* a-Hf₀.₇Si₀.₃O₂ on an InAlAs₂ substrate: ML-r2SCAN with hybrid band edges (remark: a learned potential made the glass; this method failed a lab check) conduction band offset (CBO, Hf₀.₇Si₀.₃O₂ minus InAlAs₂) 2.20 eV
* a-Ca₀.₇Sc₀.₃O₁.₁₅ on a 4H-SiC substrate: ML-r2SCAN with hybrid band edges (remark: a learned potential made the glass; this method failed a lab check) conduction band offset (CBO, Ca₀.₇Sc₀.₃O₁.₁₅ minus 4H-SiC) -0.22 eV